{"formula": "CPtTh3", "sg": "Imma", "xc": "ML-r2SCAN meta-GGA", "worst-axis ρ0λ [×10⁻¹⁶ Ω m²]": 24.7}
{"formula": "Ca2Ga8Rh", "sg": "P4/mmm", "xc": "ML-r2SCAN meta-GGA", "worst-axis ρ0λ [×10⁻¹⁶ Ω m²]": 23.9}
{"formula": "Ga13Zn2", "sg": "P-1", "xc": "ML-r2SCAN meta-GGA", "worst-axis ρ0λ [×10⁻¹⁶ Ω m²]": 10.8}
{"formula": "AgBiLa3NiY3", "sg": "P-4m2", "xc": "ML-r2SCAN meta-GGA", "worst-axis ρ0λ [×10⁻¹⁶ Ω m²]": 34.7}
{"formula": "Pr2Re3Si5", "sg": "P4/mnc", "xc": "ML-r2SCAN meta-GGA", "worst-axis ρ0λ [×10⁻¹⁶ Ω m²]": 60}
{"formula": "Nb2P5", "sg": "Pmmm", "xc": "ML-r2SCAN meta-GGA", "worst-axis ρ0λ [×10⁻¹⁶ Ω m²]": 37.4}
{"formula": "AlNiTi", "sg": "Imma", "xc": "ML-r2SCAN meta-GGA", "worst-axis ρ0λ [×10⁻¹⁶ Ω m²]": 16.9}
{"formula": "Y2Pt5In", "sg": "Cmcm", "xc": "ML-r2SCAN meta-GGA", "worst-axis ρ0λ [×10⁻¹⁶ Ω m²]": 30.9}
{"formula": "Ba3Au4", "sg": "Immm", "xc": "ML-r2SCAN meta-GGA", "worst-axis ρ0λ [×10⁻¹⁶ Ω m²]": 30.7}
{"formula": "TaP", "sg": "Cmcm", "xc": "ML-r2SCAN meta-GGA", "worst-axis ρ0λ [×10⁻¹⁶ Ω m²]": 20.6}
{"formula": "Ge4La3Ru2", "sg": "C2/m", "xc": "ML-r2SCAN meta-GGA", "worst-axis ρ0λ [×10⁻¹⁶ Ω m²]": 39.6}
{"formula": "GaNi2PY", "sg": "I4mm", "xc": "ML-r2SCAN meta-GGA", "worst-axis ρ0λ [×10⁻¹⁶ Ω m²]": 13.8}
{"formula": "CoMnNi2Sc4", "sg": "R-3m", "xc": "ML-r2SCAN meta-GGA", "worst-axis ρ0λ [×10⁻¹⁶ Ω m²]": 14.7}
{"formula": "MgMo6Zn5", "sg": "Cmmm", "xc": "ML-r2SCAN meta-GGA", "worst-axis ρ0λ [×10⁻¹⁶ Ω m²]": 25.4}
{"formula": "Ag2Al8Co", "sg": "C2/m", "xc": "ML-r2SCAN meta-GGA", "worst-axis ρ0λ [×10⁻¹⁶ Ω m²]": 20.8}
{"formula": "CeSn2Ta", "sg": "I-42m", "xc": "ML-r2SCAN meta-GGA", "worst-axis ρ0λ [×10⁻¹⁶ Ω m²]": 37.7}
{"formula": "Cs13Pd2", "sg": "P-1", "xc": "ML-r2SCAN meta-GGA", "worst-axis ρ0λ [×10⁻¹⁶ Ω m²]": 68}
{"formula": "Mg8Mn6Ga2Bi3Pd10", "sg": "Pmmm", "xc": "ML-r2SCAN meta-GGA", "worst-axis ρ0λ [×10⁻¹⁶ Ω m²]": 35.2}
{"formula": "Pt5Pd", "sg": "C2/m", "xc": "ML-r2SCAN meta-GGA", "worst-axis ρ0λ [×10⁻¹⁶ Ω m²]": 6.1}
{"formula": "SrPt2CuZn4", "sg": "R-3m", "xc": "ML-r2SCAN meta-GGA", "worst-axis ρ0λ [×10⁻¹⁶ Ω m²]": 36.0}
{"formula": "O3RuY", "sg": "Pnma", "xc": "ML-r2SCAN meta-GGA", "worst-axis ρ0λ [×10⁻¹⁶ Ω m²]": 138}
{"formula": "Ge2MnZr2", "sg": "C2/m", "xc": "ML-r2SCAN meta-GGA", "worst-axis ρ0λ [×10⁻¹⁶ Ω m²]": 49.0}
{"formula": "Pd2Ag3Cu4", "sg": "Cm", "xc": "ML-r2SCAN meta-GGA", "worst-axis ρ0λ [×10⁻¹⁶ Ω m²]": 12.5}
{"formula": "OSn2ThZr4", "sg": "P-3m1", "xc": "ML-r2SCAN meta-GGA", "worst-axis ρ0λ [×10⁻¹⁶ Ω m²]": 27.0}
{"formula": "BaMgPdZn2", "sg": "Imm2", "xc": "ML-r2SCAN meta-GGA", "worst-axis ρ0λ [×10⁻¹⁶ Ω m²]": 18.5}
{"formula": "NaAuF", "sg": "C2/c", "xc": "ML-r2SCAN meta-GGA", "worst-axis ρ0λ [×10⁻¹⁶ Ω m²]": 421}
{"formula": "LaMn4Si4Y", "sg": "P4/mmm", "xc": "ML-r2SCAN meta-GGA", "worst-axis ρ0λ [×10⁻¹⁶ Ω m²]": 38.6}
{"formula": "OScY4Zr", "sg": "Cmcm", "xc": "ML-r2SCAN meta-GGA", "worst-axis ρ0λ [×10⁻¹⁶ Ω m²]": 38.9}
{"formula": "Yb3Mn4Fe7Co2Au3", "sg": "Pnma", "xc": "ML-r2SCAN meta-GGA", "worst-axis ρ0λ [×10⁻¹⁶ Ω m²]": 32.0}
{"formula": "NiRh6Ga5", "sg": "Cmmm", "xc": "ML-r2SCAN meta-GGA", "worst-axis ρ0λ [×10⁻¹⁶ Ω m²]": 31.7}
{"formula": "Ti3Pd4P4", "sg": "Immm", "xc": "ML-r2SCAN meta-GGA", "worst-axis ρ0λ [×10⁻¹⁶ Ω m²]": 40.9}
{"formula": "Ca3Cd2Rh4", "sg": "C2/m", "xc": "ML-r2SCAN meta-GGA", "worst-axis ρ0λ [×10⁻¹⁶ Ω m²]": 39.4}